{"compound": "orthorhombic Nb2SeOBr2", "space_group": "Imm2, orthorhombic", "method": "ML-r2SCAN shifted to the HSE06 gap", "refractive index at 589 nm": 3.03}
{"compound": "trigonal AgCaRhF6", "space_group": "P312, trigonal", "method": "ML-r2SCAN shifted to the HSE06 gap", "refractive index at 589 nm": 1.66}
{"compound": "triclinic CuSi23O48", "space_group": "P1, triclinic", "method": "ML-r2SCAN shifted to the HSE06 gap", "refractive index at 589 nm": 1.62}
{"compound": "In2O2(CN2)", "space_group": "P63/mmc", "method": "ML-r2SCAN shifted to the HSE06 gap", "refractive index at 589 nm": 2.02}
{"compound": "monoclinic niobium(V) oxynitride (NbON)", "space_group": "P21/c, monoclinic", "method": "ML-r2SCAN shifted to the HSE06 gap", "refractive index at 589 nm": 3.09}
{"compound": "rhombohedral Cs12BaI14", "space_group": "R-3, rhombohedral", "method": "ML-r2SCAN shifted to the HSE06 gap + spin-orbit coupling", "refractive index at 589 nm": 1.77}
{"compound": "rhombohedral ErAgTeS", "space_group": "R-3m, rhombohedral", "method": "ML-r2SCAN+rVV10 shifted to the HSE06 gap", "refractive index at 589 nm": 3.17}
{"compound": "orthorhombic Sn2TaO6", "space_group": "Pnna, orthorhombic", "method": "ML-r2SCAN+rVV10 shifted to the HSE06 gap", "refractive index at 589 nm": 2.31}
{"compound": "orthorhombic KLiScS3", "space_group": "Cmcm, orthorhombic", "method": "ML-r2SCAN shifted to the HSE06 gap", "refractive index at 589 nm": 2.50}
{"compound": "TlAg2AsS4", "space_group": "I-42m", "method": "ML-r2SCAN shifted to the HSE06 gap", "refractive index at 589 nm": 3.06}
{"compound": "monoclinic RbZrS2F", "space_group": "P21/m, monoclinic", "method": "ML-r2SCAN+rVV10 shifted to the HSE06 gap", "refractive index at 589 nm": 2.35}
{"compound": "triclinic K4ZrTiTlI7F6", "space_group": "P1, triclinic", "method": "ML-r2SCAN shifted to the HSE06 gap", "refractive index at 589 nm": 1.98}
{"compound": "monoclinic Na2PdRh2S6", "space_group": "C2/m, monoclinic", "method": "ML-r2SCAN shifted to the HSE06 gap", "refractive index at 589 nm": 4.03}
{"compound": "triclinic C10H20I8S4", "space_group": "P-1, triclinic", "method": "ML-r2SCAN+rVV10 shifted to the HSE06 gap", "refractive index at 589 nm": 2.45}
{"compound": "tetragonal Y2MgCdSb2O2", "space_group": "P4/mmm, tetragonal", "method": "ML-r2SCAN shifted to the HSE06 gap", "refractive index at 589 nm": 3.88}
{"compound": "tetragonal H24C23BrN7O8", "space_group": "P42cm, tetragonal", "method": "ML-r2SCAN+rVV10 shifted to the HSE06 gap", "refractive index at 589 nm": 1.81}
{"compound": "Sr3CuPdO6", "space_group": "C2/c", "method": "ML-r2SCAN shifted to the HSE06 gap", "refractive index at 589 nm": 2.24}
{"compound": "GaHgI5", "space_group": "Cm", "method": "ML-r2SCAN+rVV10 shifted to the HSE06 gap", "refractive index at 589 nm": 2.39}
{"compound": "orthorhombic K2Li2Np2C2O11", "space_group": "Pnma, orthorhombic", "method": "ML-r2SCAN shifted to the HSE06 gap", "refractive index at 589 nm": 1.74}
{"compound": "K2Li3CoO4", "space_group": "Pnnm", "method": "ML-r2SCAN+U shifted to the HSE06 gap", "refractive index at 589 nm": 1.81}
{"compound": "triclinic Cr3V(AsO4)6", "space_group": "P1, triclinic", "method": "ML-r2SCAN+U shifted to the HSE06 gap", "refractive index at 589 nm": 2.21}
{"compound": "triclinic C18H20Cl6N2Ge2", "space_group": "P-1, triclinic", "method": "ML-r2SCAN+rVV10 shifted to the HSE06 gap", "refractive index at 589 nm": 1.87}
{"compound": "triclinic Hg20H16MnCl6O10", "space_group": "P-1, triclinic", "method": "ML-r2SCAN+rVV10 shifted to the HSE06 gap", "refractive index at 589 nm": 2.34}
{"compound": "NaK2Tl3I6", "space_group": "C2/m", "method": "ML-r2SCAN+rVV10 shifted to the HSE06 gap", "refractive index at 589 nm": 2.15}